Crystal; Symmetry; Method; Hole effective mass along [001] [mₑ]
Sr2MgSb2; C2/m, no. 12; ML-r2SCAN+rVV10; 0.4
PbCdF6; R-3, no. 148; ML-r²SCAN; 2.8
Tb4Np3In6Ga3Br24; P-1, no. 2; ML-r2SCAN+rVV10; 7
Mg2AsN3; P2/c, no. 13; ML-r²SCAN; 1.1
V8Ag4As3P9O48; Cm, no. 8; ML-r2SCAN+U; 11
NaInF3; C2/m, no. 12; ML-r²SCAN; 1.4
GeGa2Se4; I-4, no. 82; ML-r2SCAN+rVV10; 1.5
Rb2Pt3Te4; Fmmm, no. 69; ML-r2SCAN+rVV10; 1.0
EuICl; Pnma, no. 62; ML-r2SCAN+rVV10; 41
CaCoV2O7; P2_1/c, no. 14; ML-r2SCAN+U; 12
HoOI; Pmmn, no. 59; ML-r2SCAN+U+rVV10; 4
FrKHgTe2; Cmme, no. 67; ML-r2SCAN+rVV10; 1.1